Neural-network predictions for possibly hypothetical materials.

compound, space group, method, vibrational free energy at 200 K [meV atom⁻¹]
Cu₅Ga₄, "P6₃/mcm, #193", ML-r2SCAN, 1.6
Ti₄PdP, "P4/mcc, #124", ML-r2SCAN, 22.9
Rh₂Se, "Pnnm, #58", ML-r2SCAN, 8.7
Mo₂TeSe₃, "Cmce, #64", ML-r2SCAN+rVV10, 15.7